A fitted model's guesses for possibly hypothetical materials (not simulated directly).

When the (10-14) surface plane of calcium carbonate in R-3c is calculated with ML-r²SCAN+rVV10, the ionization energy is 6.20 eV.